Estimates, from a fitted model

For each compound: ML-estimated θ_D [kelvin]; ML-estimated melting temperature [K]; ML-estimated volume per atom [Å³ per atom]
Ni26Sm9P12 is 377 1639 14.12
MnAs0.5808P0.3872 is 370 1167 14.81
Al2Ga (No. 227) is 333 663 17.14
Sn17La2 (No. 194) is 185 758 27.4
Ge7Cd3 is 241 627 22.2
In2SiRh is 282 1166 18.57
V2CS is 601 2156 11.52
TlCoF3 is 306 1097 14.18
EuCdSi0.6Ge0.4 is 231 1298 24.8
Cr0.63Ru0.37 is 460 1865 12.77
Ba0.74Ca0.26Ge3Pt is 270 1331 21.1
CdCu3N is 278 1116 12.57
Ni33Cu8Co17Cr17Mn17Ho8 is 383 1358 13.08
CMo2Sn is 338 1900 14.44
Ir4Cu3NaO12 is 400 1434 10.42
NaSbO2 is 287 951 15.88
LaHf3Si3Pd6Pt is 255 1827 16.89
Sr6FeCrB6O18 is 484 1615 11.85
KTmW2O8 is 312 1566 12.95
Sn2Mn3Te6 is 151 994 28.6
MgSb2 is 208 826 30.4
CeB (No. 225) is 311 1779 18.10
ScYbO3 is 496 2579 12.00
P6/mmm PrGeCu is 296 1524 21.0